Estimates for ideal, clean interfaces

Ni₅Ge₃(100) on a BaF₂(110) substrate by estimated r2SCAN+rVV10 (remark: this method failed a lab check: work of separation) -> work of separation 0.6 J m⁻²
P4/nmm ZrSiSe(001) on Fm-3m KF(100) by estimated r2SCAN+rVV10 (remark: this method failed a lab check: work of separation) -> work of separation 0.3 J m⁻²
Pm-3n V3Sb(100) on C2/m NbAs2(10-1) by estimated r2SCAN+rVV10 -> work of separation 2.7 J m⁻²
RuO₂(100) on a GaP(110) substrate by estimated r2SCAN+rVV10 (remark: this method failed a lab check: work of separation) -> work of separation 1.6 J m⁻²
Pnma GaO2H(100) on P-3m1 Li2CeN2(0001) by estimated r2SCAN+rVV10 -> work of separation 0.8 J m⁻²
Zr₉S₂(001) on an Ir(100) substrate by estimated r2SCAN+rVV10 -> work of separation 6.1 J m⁻²
CuAu(001) on a CoSn₂(110) substrate by estimated r2SCAN+rVV10 -> work of separation 2.7 J m⁻²
CoSi₂(110) on a Ho(101̄1) substrate by estimated r2SCAN+rVV10 -> work of separation 3.7 J m⁻²
P63/mcm Ti5Si3(10-10) on Fm-3m DyH2(110) by estimated r2SCAN+rVV10 -> work of separation 2.4 J m⁻²
Ni(111) on SrO(001) (rock salt structure) by estimated r2SCAN+rVV10 (remark: this method failed a lab check: a work of adhesion's change between two substrates) -> work of separation 1.1 J m⁻²
YGa₂(112̄0) on a PtSb(101̄0) substrate by estimated r2SCAN+rVV10 -> work of separation 1.6 J m⁻²
Sr(101̄1) on a VN(100) substrate by estimated r2SCAN+rVV10 -> work of separation 1.2 J m⁻²
MgWO₄(010) on a SrWO₄(101) substrate by estimated r2SCAN+rVV10 -> work of separation 0.7 J m⁻²
I4/mmm Pt2Si(100) on Pa-3 PtAs2(100) by estimated r2SCAN+rVV10 (remark: this method failed a lab check: work of separation) -> work of separation 2.2 J m⁻²
Ti₂O₃(011̄2) on a VTc(110) substrate by estimated r2SCAN+rVV10 -> work of separation 3.1 J m⁻²
BeO(101̄0) on a MgGeN₂(120) substrate by estimated r2SCAN+rVV10 -> work of separation 1.3 J m⁻²
Cd(0001) on NaCl(001) by estimated r2SCAN+rVV10 (remark: this method failed a lab check: a work of adhesion's change between two substrates) -> work of separation 0.3 J m⁻²
TbZn(100) on a BP(110) substrate by estimated r2SCAN+rVV10 (remark: this method failed a lab check: work of separation) -> work of separation 3 J m⁻²
I4/m Nb5Se4(100) on F-43m CdS(110) by estimated r2SCAN+rVV10 (remark: this method failed a lab check: work of separation) -> work of separation 0.3 J m⁻²
InGaN₂(010) [wurtzite (10-10)] on a Sr₂Sn(001) substrate by estimated r2SCAN+rVV10 -> work of separation 1.8 J m⁻²
Be(0001) on ZnGa2O4(001) (spinel structure) by estimated r2SCAN+rVV10 (remark: this method failed a lab check: a work of adhesion's change between two substrates) -> work of separation 1.1 J m⁻²
Hf₃Te₂(001) on a NiSi₂(111) substrate by estimated r2SCAN+rVV10 -> work of separation 0.4 J m⁻²
Mo(100) on a ZnSe₂(100) substrate by estimated r2SCAN+rVV10 (remark: this method failed a lab check: work of separation) -> work of separation 3.5 J m⁻²
KZnF₃(100) on a cubic CuI(110) substrate by estimated r2SCAN+rVV10 -> work of separation 0.3 J m⁻²
SnSe(100) (Pnma) on a BaS₃(100) substrate by estimated r2SCAN+rVV10 -> work of separation 0.4 J m⁻²
cubic La(100) on a ZnSiO₃(110) substrate by estimated r2SCAN+rVV10 (remark: this method failed a lab check: work of separation) -> work of separation 2.2 J m⁻²
RuAl(110) on YSi(010) by estimated r2SCAN+rVV10 (remark: this method has passed no lab check, and failed one on pairs that react) -> work of separation 2.8 J m⁻²
PdGa(111) on a SrGa₂Te₄(010) substrate by estimated r2SCAN+rVV10 (remark: this method failed a lab check: work of separation) -> work of separation 1.1 J m⁻²
Pm-3m LuPd(100) on I41md NbAs(103) by estimated r2SCAN+rVV10 -> work of separation 3.1 J m⁻²
Ta₂N(101̄0) on a SrMg₂N₂(101̄1) substrate by estimated r2SCAN+rVV10 (remark: this method failed a lab check: work of separation) -> work of separation 2.5 J m⁻²
Fe(110) on a ThRh₃(100) substrate by estimated r2SCAN+rVV10 -> work of separation 4.7 J m⁻²
Fm-3m Ni(110) on I4/mmm Bi2O2Te(103) by estimated r2SCAN+rVV10 (remark: this method failed a lab check: work of separation) -> work of separation 2 J m⁻²